Estimated by a model fitted to DFT

ML-estimated HSE06 gives the (Ga_Si–Mg_C) defect complex in 4H-silicon carbide (remark: shallow levels aren't counted) an ε(1+/0) − E_v of 1.15 eV.
ML-predicted HSE06 gives the (Ca_Hf–N_O) defect complex in hafnium dioxide (Pca21) (remark: shallow levels aren't counted) an ε(1-/2-) − E_v of 2.49 eV.
estimated HSE06 predicts that a complex of arsenic at the aluminum position and a vanadium interstitial defect in wurtzite aluminum nitride (P63mc) (remark: shallow levels aren't counted) has an ε(2-/3-) − E_v of 5.56 eV.
estimated HSE06 gives the (Cl_i–Co_i) defect complex in silicon-I (remark: shallow levels aren't counted) an ε(1+/0) − E_v of 0.67 eV.